These calculated values have been blurred a little, so none is exact.

For a system consisting of Al on Si's site next to Sb on Si's site in diamond cubic Si (Fd-3m), the approximate HSE06 pair binding energy ((Al$_{Si}$-Sb$_{Si}$)$^{0}$ formed from Al$_{Si}^{-1}$ + Sb$_{Si}^{+1}$, isolated defects minus complex) is 1.00 eV.
In the case of P for Ge in the film (site 3, with 1 Ti and 3 Ge as neighbours) at a contact of amorphous Ti0.50(Si,Ge)0.50 on Si0.5Ge0.5, sample 11, the electron barrier height shift from approximate r2SCAN (VASP, unrelaxed, k points: 4) is about -0.19 eV.
If you need the ΔE$_{seg}$ per defect for a (100) twist grain boundary (Σ = 5) in copper decorated with C in void 1 and S in place of the tight-site atom, approximate r2SCAN gives -0.82 eV.
With exchange and correlation described by approximate r2SCAN+rVV10, the work of separation for P63/mmc NiSb(0001) on Fm-3m CeO2(111) (remark: this method failed a lab check: work of separation) is 2.46 J/m^2.
Using approximate HSE06, we find that the metastable (+2/+1) defect level below the bottom of the conduction band for a F–Ti defect pair (F$_{C}$–Ti$_{Si}$) in 4H-silicon carbide (#186) is 2.3 eV.
[approximate r2SCAN] The E(solute at interface) − E(solute in bulk Al$_{0.25}$Ga$_{0.75}$As) for Be in place of Al or Ga at the interface of Al0.25Ga0.75As on GaAs(001) (1.56×10¹⁴ per cm²) is about -0.10 eV.
Approximate HSE06 | an Y–O defect pair (Y$_{La}$–O$_{i}$) in hexagonal lanthanum(III) oxide | metastable (+2/+1) defect level above the top of the valence band | about 1.30 eV
Based on approximate HSE06, the pair binding energy ((Ag$_{Cd}$-Na$_{Cd}$)$^{-2}$ formed from Ag$_{Cd}^{-1}$ + Na$_{Cd}^{-1}$, isolated defects minus complex) for an Ag–Na defect pair (Ag$_{Cd}$–Na$_{Cd}$) in cubic cadmium telluride is estimated at about -0.52 eV.
Using approximate r2SCAN (VASP, relaxed), we find that the E$_{seg}$ relative to the bulk for the a-Ti$_{0.50}$(Si,Ge)0.50/Si$_{0.5}$Ge$_{0.5}$ interface (wide sample 4) with one Si atom on the amorphous side (site 9, surrounded by 6 Ti and 2 Ge) replaced by S is -2.34 eV.
